ML estimates for possibly hypothetical materials.

Formula, Theory, Remark, Dens. [g/cm^3]
"non-crystalline In2O3-ZrO2-SiO2 (27.7 mol% ZrO2 and 26.3 mol% SiO2, balance In2O3)", ML-r²SCAN+rVV10, a learned potential made the glass, 5.79
a-Ni65Na20Al15, ML-r²SCAN, a learned potential made the glass, 5.67
a-Mn51B25Fe24, ML-r²SCAN, a learned potential made the glass, 6.46
amorphous Ti50Co32Si18 oxide, ML-r²SCAN+rVV10, a learned potential made the glass, 3.90
non-crystalline Ge52Ga34Sn14, ML-r²SCAN+rVV10, a learned potential made the glass, 5.64
amorphous Si81B19 oxynitride with 39% N, ML-r²SCAN+rVV10, a learned potential made the glass, 2.46
amorphous Ni43Zr29Si28 oxynitride with 6% N, ML-r²SCAN+rVV10, a learned potential made the glass, 4.48
a-Ni79B12Co9, ML-r²SCAN, a learned potential made the glass, 8.68
amorphous Fe70B18Ta4W8, ML-r²SCAN, a learned potential made the glass, 9.31
amorphous C75La17Ga8 oxynitride with 31% N, ML-r²SCAN+rVV10, a learned potential made the glass, 4.26
"non-crystalline Ga2O3-P2O5 (31 mol% P2O5, balance Ga2O3)", ML-r²SCAN+rVV10, a learned potential made the glass, 3.98
"non-crystalline Bi2O3-In2O3 (47 mol% In2O3, balance Bi2O3)", ML-r²SCAN+rVV10, a learned potential made the glass, 7.70
non-crystalline Te70Ta22Se6Si2, ML-r²SCAN+rVV10, a learned potential made the glass, 6.48
amorphous Si46Sc20Nb20Y14 oxide, ML-r²SCAN+rVV10, a learned potential made the glass, 3.55
amorphous Zr84B11Hf5 oxynitride with 20% N, ML-r²SCAN+rVV10, a learned potential made the glass, 5.53
non-crystalline Zn0.61Ga0.19In0.2O1.195, ML-r²SCAN+rVV10, a learned potential made the glass, 5.80
"non-crystalline ZnO-WO3-SiO2-GeO2 (22 mol% WO3, 15 mol% SiO2 and 14 mol% GeO2, balance ZnO)", ML-r²SCAN+rVV10, a learned potential made the glass, 5.17
a-Au40Ni37Zr23, ML-r²SCAN, a learned potential made the glass, 12.35
non-crystalline As30Te26Sb23Ge21, ML-r²SCAN+rVV10, a learned potential made the glass, 5.52
"non-crystalline SnO2-ZnO-GeO2 (33 mol% ZnO and 6 mol% GeO2, balance SnO2)", ML-r²SCAN+rVV10, a learned potential made the glass, 6.24
non-crystalline GeO2-doped P2O5 (13.1 mol% GeO2), ML-r²SCAN+rVV10, a learned potential made the glass, 2.64
"non-crystalline B2O3-SiO2 (34.7 mol% SiO2, balance B2O3)", ML-r²SCAN+rVV10, a learned potential made the glass, 2.05
amorphous Al54Si46 oxynitride with 26% N, ML-r²SCAN+rVV10, a learned potential made the glass, 2.90
non-crystalline Y2O3-doped SiO2 (2 mol% Y2O3), ML-r²SCAN+rVV10, a learned potential made the glass, 2.33